# Values estimated by a neural network for possibly hypothetical materials (not simulated directly)

ML-r2SCAN+U gives Ca1 Mo1 Nb1 O8 Sr1 (R3c) a fractional change in magnetic moment per fractional change in volume of 0.23.
ML-r²SCAN gives Y4ZnIn7Ga7Cu (P4mm) a second-order elastic constant C12 of 52 GPa.
ML-r²SCAN gives Ga2 Pd1 Pt1 (P4/mmm) an optical reflectivity R at 650 nm of 55.8 %.
ML-r²SCAN gives B2 Na2 O6 Sn1 (R-3) a c-axis hole effective mass of 14.9 m_0.
ML-r²SCAN predicts that P2 S1 Se1 Y4 (Cmce) has a square root of the mean-square Fermi velocity of 6.89 ×10⁵ m/s.
ML-r²SCAN predicts that Ni1 S1 (P6/m) has a minimum unscreened plasma frequency of 2.35 eV.
ML-HSE06 predicts that Al1 Ba2 Ir1 O6 (C2/m) has a refraction index of 2.32.
ML-r²SCAN gives Ca1 Lu2 Pd3 (P4/mmm) a density of states at the Fermi energy of 0.477 per eV per atom.
ML-r2SCAN+rVV10 shifted to the HSE06 gap gives K2HfBr5H (I4mm) an ordinary refractive index at 589 nm of 1.92.
ML-r2SCAN+rVV10 shifted to the HSE06 gap gives Hf1 Mo2 O8 (P-3m1) a coefficient of direct absorption for 589 nm light of 0.0 per μm.
ML-r2SCAN+U gives Fr2K2UCrCl12 (P-3) an energy separation to the next conduction band of the same spin of 0.02 eV.
ML-r²SCAN gives Ce1 Li2 Pt2 Rh1 Zr12 (R-3) a −Re(ε)/Im(ε) at a wavelength of 633 nm of 0.17.
ML-r²SCAN gives Mg1 O3 Pd1 Sr1 (C2/m) an optical birefringence of 0.318.
ML-r²SCAN predicts that Cr1 Ni1 O2 (Pmc21) has a bare conduction-electron plasma energy Ep of 1.45 eV.
ML-r²SCAN gives Mg7In2Na2 (C2/m) a bare conduction-electron plasma energy Ep of 4.94 eV.
ML-r²SCAN predicts that Ag1 Hf12 Mn3 (P4/mmm) has a largest principal plasma frequency of 3.03 eV.
ML-HSE06 gives a Si_P center in P2 Si1 Sr1 (I-42d) (remark: further charges may be stable) a (0/−) level's depth below the conduction band minimum of 0.98 eV.
ML-r²SCAN predicts that C1 In4 N1 S3 Ta4 (P-3m1) has a cohesive energy per atom of 5.56 eV/atom.
ML-r²SCAN predicts that beta-Na2CuP2O7 has a Pugh's ratio B/G of 1.83.
ML-r²SCAN predicts that Co3 Fe12 In2 Li1 (P3m1) has a minimum unscreened plasma frequency of 4.31 eV.
ML-r²SCAN predicts that B2 Cs2 Ga2 O7 (P21/c) has a negative ratio of transverse to axial strain of 0.319.
ML-r2SCAN+rVV10 predicts that Ba4 Nd1 Rb6 Sb8 (P4332) has a D_calc of 4.63 g cm⁻³.
ML-r2SCAN+rVV10 gives CsLiMgTe2 (I-4m2) an effective hole mass parallel to the ab plane of 1.23 m_0.
ML-r²SCAN predicts that Ba2 C1 O3 Re1 (Cmcm) has a cohesive energy per atom of 6.03 eV/atom.